Compound	Theory	Remark	Schottky barrier height for electrons [eV]
SnSe2 monolayer/Pb(111)	ML-r²SCAN+rVV10 with HSE06 band edges	this method failed a lab check	0.05